Surrogate-model predictions for possibly hypothetical materials (not calculations).

A (11-22)-oriented surface of trigonal Mg<sub>5</sub>CBi<sub>2</sub> (P-3m1) was studied in ML-r2SCAN meta-GGA, where its vacuum work function equals 3.85 eV.